LaRuAsN in P4/nmm was studied in ML-r2SCAN, where its C13 equals 96 GPa. Within ML-r2SCAN, Sr₂CaAg₂Ge₇ in C2 is found to have a C13 of 37 GPa. LaInCa2As2O2 in P4mm was studied in ML-r2SCAN, where its C13 equals 35 GPa. Within ML-r2SCAN, Mg4InPd4Pt3 in P-62m is found to have a C13 of 95 GPa. BaBiCl₅ in C2/c was studied in ML-r²SCAN+rVV10, where its C13 equals 24 GPa. Sr₃ZnAgAu in P2 was studied in ML-r2SCAN, where its C13 equals 23 GPa. Within ML-r2SCAN, Mg5As in Cmmm is found to have a C13 of 33 GPa. Within ML-r2SCAN, Y₂Ir₃Al₉ in P2₁ is found to have a C13 of 71 GPa. Within ML-r2SCAN, CaBiF₅ in Cc is found to have a C13 of 33 GPa. ordered Ba₀.₅Sr₀.₅PdIn₂ in Amm2 was studied in ML-r2SCAN, where its C13 equals 29 GPa. Ba₃CoMn₂O₉ in C2/m was studied in ML-r²SCAN+U, where its C13 equals 56 GPa. Within ML-r2SCAN, Y2MgAu3Zn4 in P-4m2 is found to have a C13 of 86 GPa. Within ML-r²SCAN+rVV10, Cu₂CrTe₄ in I-42m is found to have a C13 of 17 GPa. Ba₂ZnBiP in P2₁/m was studied in ML-r²SCAN+rVV10, where its C13 equals 21 GPa. RhPt₅Al₆ in P312 was studied in ML-r2SCAN, where its C13 equals 140 GPa. MnGaBiO₄ in P4₁22 was studied in ML-r²SCAN+U, where its C13 equals 97 GPa.